At the ML-r2SCAN+rVV10 and r2SCAN level, SrAg2SiS4 (I222) shows a max. longitudinal piezo coefficient e of 0.10 C/m². According to ML-r2SCAN+rVV10 shifted to the HSE06 gap, MnPdPtCl11 (Pc) has a direct absorption coefficient at 589 nm of 5.9 per μm. According to ML-r2SCAN+U, Ga9BiO12(BO3)2 (P1) has a transverse sound velocity of 3.25 km s⁻¹. According to ML-r2SCAN+rVV10 with HSE06 band edges, the L10 MnPt(110)/orthorhombic CsS(011) contact (remark: this method failed a lab check) has an EF − Ev at the interface of 1.06 eV. At the ML-DFT-r2SCAN level, YLa12Bi3 (P4/mmm) shows an imaginary part of the interband dielectric function at 0.5 eV of 98. At the ML-DFT-r2SCAN level, Pa4Nb3Pb2C4 (P63/mmc) shows a solar absorptance at zero transmittance of 43.8 %. At the ML-DFT-r2SCAN level, Cs3BTe2O9 (P63/mmc) shows a band-gap shift per unit pressure of 82 meV/GPa. According to ML-r2SCAN shifted to the HSE06 gap, Na5YW4O16 (I41/a) has an optical birefringence (λ → ∞) of 0.0051. At the ML-r2SCAN+rVV10 level, FePb2Bi (P21/m) shows a magnetic energy difference ΔE = E_other − EFM (lowest-energy other order) of -12 meV per magnetic atom. At the ML-r2SCAN+U level, P2(SeO4)3 (C2/c) (T/K = 300) shows a κph with boundary scattering for 100 nm grains of 1.55 W/m·K. At the ML-r2SCAN+rVV10 level, In7Sn3 (Cmmm) shows a reflectivity at 633 nm of 86.7 %. According to ML-DFT-r2SCAN, KSF5 (Pnma) has a C33 of 28 GPa. At the ML-r2SCAN+rVV10 level, Sc3LaTe2 (C2/m) shows an imaginary part of the dielectric function at 633 nm of 10.9. At the ML-r2SCAN+U level, CsCuNiF5 (Imma) shows a highest zone-centre LO frequency of 563 cm-1. According to ML-r2SCAN shifted to the HSE06 gap, K4Sb2O (I4/mmm) has an estimated onset energy in excess of the band gap Eg of 0.129 eV. At the ML-r2SCAN+rVV10 level, La2FeS4 (P21) shows a saturation magnetisation μ_0M_s of 0.002 T.